Estimated by a model fitted to DFT

With ML-predicted r2SCAN, we obtain for C-vacancy-assisted migration of C-site As in 3C-SiC (singly negative) a migration barrier of 4.68 eV.